These calculated values have been blurred a little, so none is exact

1. diamond-cubic silicon, migration of the In_{Si}–V_{Si} pair, q=-1: approximate r2SCAN (remark: In r2SCAN, at the lowest form, the triplet lies only +0.02 eV from the closed shell before it relaxes, and it has a path only in the smaller cell) energy barrier for three-dimensional migration 2.5 eV
2. wurtzite gallium nitride, substitutional Mg impurity at the Ga site paired with a N-site vacancy: approximate HSE06 pair binding energy (E_F at the CBM, isolated defects minus complex) 0.56 eV
3. theta-alumina, substitutional Hf impurity at the Al site paired with a substitutional N impurity at the O site: approximate HSE06 acceptor level (0/-) above E_v 6.09 eV
4. hafnium oxide (HfO2) in Pca2_1, no. 29, substitutional F impurity at the O site paired with a substitutional Sr impurity at the Hf site: approximate HSE06 (remark: the host may rearrange around F_O–Sr_Hf(+2); the host may rearrange around F_O–Sr_Hf(+1)) double donor level (2+/+) below E_c 5.93 eV
5. 4H-silicon carbide, substitutional B impurity at the C site paired with a substitutional vanadium impurity at the Si site: approximate HSE06 (remark: at or just beyond a band edge in HSE06) donor level (+/0) above E_v 0.04 eV
6. α-quartz silica in P3_221, no. 154, substitutional Ga impurity at the Si site paired with a substitutional N impurity at the O site: approximate HSE06 double acceptor level (-/2-) above E_v 5.55 eV
7. m-zirconia, substitutional Nb impurity at the Zr site paired with a native O interstitial: approximate HSE06 pair binding energy (Nb_{Zr}^{+} + O_{i}^{+} -> (Nb_{Zr}–O_{i})^{2+}, isolated defects minus complex) 0.04 eV
8. MgO in Fm-3m, Na on Mg's site next to interstitial H: approximate HSE06 pair binding energy (Na_{Mg}^{-} + H_{i}^{-} -> (Na_{Mg}–H_{i})^{2-}, isolated defects minus complex) -0.04 eV
9. wurtzite aluminum nitride in P6_3mc, no. 186, substitutional Hf impurity at the Al site paired with a substitutional Si impurity at the Al site: approximate HSE06 pair binding energy (neutral pair from neutral constituents, isolated defects minus complex) 0.99 eV
10. HZO (HfZrO4) in Pc, no. 7, substitutional F impurity at the O site paired with a substitutional Sr impurity at the Hf site, an ordered alloy: approximate HSE06 (remark: the host may rearrange around F_O–Sr_Hf(+1)) pair binding energy (F_{O}^{+} + Sr_{Hf}^{0} -> (F_{O}–Sr_{Hf})^{+}, isolated defects minus complex) 0.55 eV
11. beta-Ga2O3 in C2/m, C on O's site next to Sn on Ga's site: approximate HSE06 pair binding energy (C_{O}^{2-} + Sn_{Ga}^{+} -> (C_{O}–Sn_{Ga})^{-}, isolated defects minus complex) 1.67 eV
12. HfSiO4 in I41/amd, In migration by the interstitial mechanism, zircon-type, charge +3: approximate HSE06 ΔE_m ([0 0 1] direction) 0.44 eV